Values estimated by a neural network for materials that may not exist:

When a Rb3Zn4Bi2(110) slab (space group C2/m) is calculated with ML-PBEsol, the surface energy σ is 0.33 J/m^2.

When Y in the W matrix (T = 500 K) is calculated with ML-r2SCAN, the free energy of solute segregation to grain boundaries is -1.87 eV.

We ran ML-r2SCAN on SmPd6Ge4 (space group P-6m2) and found that its incompressibility is 152 GPa.

When BaSrNiF6 (space group P-31c) is calculated with ML-r2SCAN+U, the ΔHf is -3.50 eV/atom.

When a neutral Rh vacancy defect in MgRhBi (space group Pnma) (Rh-rich) is calculated with ML-r2SCAN, the E_form is 0.53 eV.

We ran ML-r2SCAN+rVV10 on a-In0.37Hf0.34Si0.21Zr0.08O1.815 (remark: a learned potential made the glass) and found that its Young's modulus (Y) is 110 GPa.

We ran ML-r2SCAN on a neutral Au vacancy defect in Ba6Au3Ca (space group R3) (Au-rich) and found that its E_form is 1.43 eV.

We ran ML-r2SCAN on a-Zr0.43N0.57 (remark: a learned potential made the glass; the modulus is about 15% above a fully relaxed glass's) and found that its Young's modulus (Y) is 164 GPa.

We ran ML-r2SCAN on Ho4Nb2InC3 (space group R3m) and found that its electrical resistivity at 300 K is 53 uOhm cm.

When Si(110) with a FeCo2Si overlayer is calculated with ML-r2SCAN with HSE06 band edges (remark: this method failed a lab check), the Ec − EF at the interface is 0.49 eV.

We ran ML-r2SCAN+rVV10 with HSE06 band edges on mullite-type Bi2Al4O9(100) with a cubic TbHg(100) overlayer (remark: this method failed a lab check; 4f levels left out) and found that its Ec − EF at the interface is 0.42 eV.

When BiScO3/PbTiO3 on PbZr0.25Ti0.75O3(001) is calculated with an ML model of a dielectric-dependent hybrid with spin–orbit coupling (remark: this method failed a lab check), the CBO (PbTiO3 relative to BiScO3) is -0.93 eV.

When K3Ac(BO3)2 (space group Pnnm) is calculated with ML-r2SCAN, the CBM effective mass is 0.54 m₀.

We ran ML-r2SCAN+rVV10 on V(110)/ML SnSe2 and found that its unrelaxed separation energy per unit area is 6.87 J/m^2.

When CaBeO2 (space group I-42d) is calculated with ML-HSE06, the predicted energy gap is 6.47 eV.

We ran ML-r2SCAN on a-SiO2/a-HfO2 (oxide layer: 75% B + 25% U) (remark: a learned potential made the glass; this method failed a lab check; the HfO2 is largely crystalline) and found that its threshold voltage shift is -0.265 V.